Approximate values from a learned model (not simulated directly):

ML-r²SCAN predicts that AlZnAg2GePtAu2 (space group P1) has a reflectivity at 633 nm of 65.5 %.
ML-r²SCAN+rVV10 predicts that Ni6In6Ge3Te2 (space group P63/mcm) has a reflectivity at 633 nm of 58.4 %.
ML-r²SCAN predicts that MgSb4Fe2 (space group P63/mmc) has a reflectivity at 633 nm of 57.1 %.
ML-r²SCAN gives YTiNb4 (space group P2/m) a reflectivity at 633 nm of 62.3 %.
ML-r²SCAN+rVV10 predicts that barium yttrium selenide (Ba3YSe4) (space group Cmmm) has a reflectivity at 633 nm of 5.9 %.
ML-r²SCAN predicts that MnIrPtAl (space group I-4m2) has a reflectivity at 633 nm of 58.1 %.
ML-r²SCAN gives Pd6Au3In intermetallic (space group R-3m) a reflectivity at 633 nm of 63.1 %.
ML-r²SCAN gives BaRh3 (space group P63/mmc) a reflectivity at 633 nm of 61.2 %.